Surrogate-model predictions

1. β-SiC, silicon vacancy paired with a zinc-for-carbon substitution (VSi–ZnC): estimated hybrid DFT (HSE06) binding energy (positive if they attract) (Zn_C(-1) + v_Si(-1) → Zn_C–v_Si(-2)) 3.24 eV
2. rutile GeO2, boron-for-germanium substitution paired with an arsenic-for-oxygen substitution (BGe–AsO): ML-predicted hybrid DFT (HSE06) binding energy (positive if they attract) (As_O(+1) + B_Ge(-1) → As_O–B_Ge(0)) 1.74 eV
3. zinc-blende CdTe, tellurium vacancy paired with a tellurium-on-cadmium antisite defect (VTe–TeCd): ML-hybrid DFT (HSE06) binding energy (positive if they attract) (Te_Cd(0) + v_Te(+2) → Te_Cd–v_Te(+2)) 0.34 eV
4. diamond-cubic Ge [Fd-3m], substitutional zinc dopant paired with a substitutional aluminum dopant (ZnGe–AlGe): ML-predicted hybrid DFT (HSE06) binding energy (positive if they attract) (Fermi level at mid-gap) -0.78 eV
5. beta-Ga2O3, iron interstitial defect paired with a fluorine-for-oxygen substitution (Fe_i–F_O): ML-estimated hybrid DFT (HSE06) binding energy (positive if they attract) (Fermi level at mid-gap) -0.45 eV
6. wurtzite GaN [P63mc], hydrogen interstitial defect paired with a beryllium interstitial defect (H_i–Be_i): ML-hybrid DFT (HSE06) binding energy (positive if they attract) (Fermi level at the valence band's top) -0.73 eV
7. cubic GaAs, hydrogen interstitial defect paired with an yttrium-for-gallium substitution (H_i–Y_Ga): surrogate hybrid DFT (HSE06) binding energy (positive if they attract) (Y_Ga(0) + H_i(-1) → Y_Ga–H_i(-1)) 0.36 eV
8. monoclinic HfO2 [P21/c], As on O's site next to Nb on Hf's site: estimated hybrid DFT (HSE06) binding energy (positive if they attract) (As_O(-1) + Nb_Hf(+1) → As_O–Nb_Hf(0)) 0.94 eV
9. zinc-blende ZnS, nickel interstitial defect paired with a nitrogen-for-sulfur substitution (Ni_i–N_S): estimated hybrid DFT (HSE06) binding energy (positive if they attract) (N_S(-1) + Ni_i(+2) → N_S–Ni_i(+1)) 1.55 eV
10. alpha-quartz SiO2 [P3221], calcium-for-silicon substitution paired with a bromine-for-oxygen substitution (CaSi–BrO): ML-hybrid DFT (HSE06) binding energy (positive if they attract) (Br_O(+1) + Ca_Si(+1) → Br_O–Ca_Si(+2)) 2.05 eV
11. α-Al2O3, silicon-for-aluminum substitution paired with a sulfur-for-oxygen substitution (SiAl–SO): ML-estimated hybrid DFT (HSE06) binding energy (positive if they attract) (S_O(+2) + Si_Al(+1) → S_O–Si_Al(+3)) -0.6 eV
12. β-Si3N4, carbon-for-silicon substitution paired with a carbon-for-silicon substitution (CSi–CSi): ML-estimated hybrid DFT (HSE06) binding energy (positive if they attract) (between neutral defects) 0.48 eV
13. cubic Y2O3 [Ia-3], Sr on Y's site next to a vacancy of O: estimated hybrid DFT (HSE06) binding energy (positive if they attract) (Sr_Y(-1) + v_O(0) → Sr_Y–v_O(-1)) 0.08 eV
14. C [Fd-3m], N on C's site next to interstitial K: estimated hybrid DFT (HSE06) binding energy (positive if they attract) (N_C(0) + K_i(+1) → N_C–K_i(+1)) 0.83 eV
15. zinc-blende Si0.5Ge0.5, sodium interstitial defect paired with a sodium interstitial defect (Na_i–Na_i), ordered alloy phase: ML-predicted hybrid DFT (HSE06) binding energy (positive if they attract) (Na_i(+1) + Na_i(+1) + 2 e⁻ → Na_i–Na_i(0)) 0.04 eV
16. Si-I, substitutional zinc dopant paired with a substitutional palladium dopant (ZnSi–PdSi): surrogate hybrid DFT (HSE06) binding energy (positive if they attract) (Pd_Si(+1) + Zn_Si(-1) → Pd_Si–Zn_Si(0)) 1.93 eV
17. wurtzite ZnO, nickel interstitial defect paired with an iodine-for-oxygen substitution (Ni_i–I_O): ML-predicted hybrid DFT (HSE06) binding energy (positive if they attract) (Fermi level at the conduction band's bottom) 0.15 eV
18. monoclinic ZnGaInO4 [P2/m], oxygen interstitial paired with an iron-for-indium substitution (O_i–Fe_In), ordered alloy phase: ML-estimated hybrid DFT (HSE06) binding energy (positive if they attract) (Fe_In(0) + O_i(+1) → Fe_In–O_i(+1)) 0.56 eV
19. orthorhombic Si2N2O [Cmc21], nickel interstitial defect paired with a germanium-for-silicon substitution (Ni_i–Ge_Si): ML-hybrid DFT (HSE06) binding energy (positive if they attract) (Fermi level at mid-gap) 0.48 eV
20. bixbyite In2O3, tin-for-indium substitution paired with a cadmium-for-indium substitution (SnIn–CdIn): ML-predicted hybrid DFT (HSE06) binding energy (positive if they attract) (between neutral defects) 2.35 eV
21. wurtzite AlN [P63mc], C on N's site next to interstitial Li: ML-predicted hybrid DFT (HSE06) binding energy (positive if they attract) (Fermi level at mid-gap) 0.98 eV
22. cuprite (Cu2O), fluorine-for-oxygen substitution paired with a chlorine-for-oxygen substitution (FO–ClO): ML-predicted hybrid DFT (HSE06) binding energy (positive if they attract) (Fermi level at the valence band's top) -0.39 eV
23. cubic BN, beryllium interstitial defect paired with an oxygen-for-nitrogen substitution (Be_i–O_N): surrogate hybrid DFT (HSE06) binding energy (positive if they attract) (Fermi level at mid-gap) -1.03 eV
24. A-La2O3, scandium-for-lanthanum substitution paired with a magnesium-for-lanthanum substitution (ScLa–MgLa): surrogate hybrid DFT (HSE06) binding energy (positive if they attract) (between neutral defects) 0.24 eV
25. ZrSiO4 [I41/amd], Al on Si's site next to interstitial K: ML-predicted hybrid DFT (HSE06) binding energy (positive if they attract) (between neutral defects) 6.21 eV
26. zinc-blende GaP [F-43m], iron-for-gallium substitution paired with a carbon-for-gallium substitution (FeGa–CGa): ML-hybrid DFT (HSE06) binding energy (positive if they attract) (Fermi level at the valence band's top) 0.14 eV
27. rutile SnO2 [P42/mnm], Ge on Sn's site next to interstitial vanadium (V, which isn't a vacancy): estimated hybrid DFT (HSE06) binding energy (positive if they attract) (Ge_Sn(0) + vanadium_i(+3) → Ge_Sn–vanadium_i(+3)) 0.52 eV
28. 2H-MoS2 [P63/mmc], Y on Mo's site next to interstitial N: estimated hybrid DFT (HSE06) binding energy (positive if they attract) (Y_Mo(-1) + N_i(+1) → Y_Mo–N_i(0)) 1.07 eV
29. monoclinic ordered Hf0.5Zr0.5O2 [Pc], tantalum-for-zirconium substitution paired with a calcium-for-zirconium substitution (TaZr–CaZr), ordered alloy phase: ML-predicted hybrid DFT (HSE06) binding energy (positive if they attract) (Ca_Zr(-2) + Ta_Zr(-1) → Ca_Zr–Ta_Zr(-3)) -0.19 eV
30. m-ZrO2, tellurium-for-oxygen substitution paired with a lutetium-for-zirconium substitution (TeO–LuZr): surrogate hybrid DFT (HSE06) binding energy (positive if they attract) (between neutral defects) 1.8 eV
31. rutile (TiO2), iron interstitial defect paired with a niobium-for-titanium substitution (Fe_i–Nb_Ti): ML-predicted hybrid DFT (HSE06) binding energy (positive if they attract) (Nb_Ti(+1) + Fe_i(+1) → Nb_Ti–Fe_i(+2)) 0 eV